Estimates for ideal, clean interfaces

ML-estimated r²SCAN+rVV10 gives P-62m Pd₂Si (11-21)/I4/mcm Mo₅Si₃ (101) a work of separation per unit area of 3.82 J m-2. ML-estimated r²SCAN+rVV10 gives C2/m CuAl (001)/Pm-3m FeRh (110) a work of separation per unit area of 3.14 J m-2. ML-estimated r²SCAN+rVV10 predicts that P-42₁c Pd₄S (001)/I4/mcm Hf₂Si (101) has a work of separation per unit area of 5.04 J m-2. ML-estimated r²SCAN+rVV10 gives Pm-3m CuAu₃ (110)/R-3c LaCuO₃ (01-12) a work of separation per unit area of 2.33 J m-2.